Estimates, from a fitted model

ML-estimated thermal conductivity λ [W/mK]:
HgS₃: 1.16
CuSbSeCl₂: 0.89
SrY2Al2O7: 3.96
Fe₂.₉Ti₀.₁O₄: 6.0
Y₂Si₂S₇: 1.90
Al₀.₇₅B₀.₂₅N: 17.7
RhP₃W₂O₁₃: 4.14
NaLaSi₃O₈: 1.59
CrSiO₃: 4.89
Tl₂Fe₄O₇: 3.36
Pb₀.₉₅Sn₀.₀₅I₂: 0.54
Y₂CrS₄: 1.93
SrY₃Sb₅Pt₅: 5.4
Li5Cr2GaNiS8: 1.74
La₃ZrS₉: 1.20
NiZr2(AsO5)2: 3.94
Y₈Ge₅O₂₂: 4.31
FePb₂F₅ (I4/mcm): 1.10
ZnSnP₁.₄₆Sb₀.₅₄: 3.15
Sc₀.₃Yb₁.₇Si₂O₇: 4.00
YbV₂GaSe₈: 1.09
Cs₄SnF₈: 0.68
Na₃In₃Al₂As₆: 1.63
Zr0.96Y0.04O1.926: 5.1
Ca3Sn2As4: 2.17
TlSe₀.₉₈Te₀.₀₂: 0.409
Ag₀.₈₅Na₀.₁₅In₅S₈: 2.20
BaSi(PO₄)₂: 3.42
Gd₁.₂La₀.₈C₂.₉₃₁: 3.36
HoScSe₃: 1.35
Ca₀.₅Sr₀.₅F₂: 4.36
KGeClO: 1.46